Task: estimate the ML-r2SCAN result for Mg2PI(10-14) surface [No. 166].
Answer: surface energy γ 0.4 J m-2

Task: estimate the ML-r2SCAN+rVV10 result for bilayer Mg2Al2Se5 (remark: this method failed a lab check).
Answer: reversible work of separation per unit interface area 0.24 J m-2

Q: What does ML-r2SCAN give for NaPtO2F(102) surface [No. 2]?
A: The IP is 5.6 eV.

Task: estimate the ML-r2SCAN+U result for Sc2Nb3Ag2PO14 [No. 115].
Answer: bulk elastic modulus 168 GPa

Task: estimate the ML-r2SCAN result for Ba3Zn3WO6(PO4)2 [P321].
Answer: ε_∞ 3.3

Task: estimate the ML-r2SCAN+U result for LaTiWO6 [P21212].
Answer: hole effective mass m_p* 9 mₑ

Q: What does an ML model of a dielectric-dependent hybrid + SOC give for a β-(In0.25Ga0.75)2O3/β-(Al0.25Ga0.75)2O3 heterostructure on a (010) β-Ga2O3 substrate (remark: this method failed a lab check)?
A: The valence-band edge of β-In0.5Ga1.5O3 above that of β-Al0.5Ga1.5O3 is 0.0 eV.

Task: estimate the ML model of a dielectric-dependent hybrid + SOC result for a K0.5Ag0.5TaO3/LaGa0.75In0.25O3 heterostructure on a (001) Ba0.5Pb0.5TiO3 substrate (remark: this method failed a lab check).
Answer: valence-band edge of K0.5Ag0.5TaO3 above that of LaGa0.75In0.25O3 0.2 eV

Q: What does ML-r2SCAN give for ordered Sn0.7Ge0.3 [No. 12]?
A: The bulk resistivity at room temperature is 29 μΩ-cm.

Task: estimate the ML-HSE06 + SOC result for an InGaAs (12.5% In)/In0.625Al0.375P0.5Sb0.5 heterostructure on a (001) InAs substrate (remark: this method failed a lab check).
Answer: conduction-band edge of In0.625Al0.375P0.5Sb0.5 above that of In0.125Ga0.875As 0.8 eV

Task: estimate the ML-r2SCAN+rVV10 with HSE06 band edges result for Cmcm Sr2Ta2O7(010) on Fd-3m C(100).
Answer: valence-band edge of Sr2Ta2O7 above that of C -2.4 eV

Task: estimate the ML-r2SCAN+rVV10 result for amorphous Zr53Si47 oxynitride with 26% N (remark: a learned potential made the glass).
Answer: density (d) 4.2 g/cm^3